| crystal | symmetry | system | functional | result |
|---|---|---|---|---|
| SrTbAgTe3 | Cmcm | Ag migration by the interstitial mechanism, charge: 1, path: the easiest | ML-r2SCAN+rVV10 on a learned potential's paths | diffusion energy barrier 0.63 eV |
| Ag2SnIBr3 | No. 6 | - | ML-r2SCAN+rVV10 | average electron effective mass 0.54 m_e |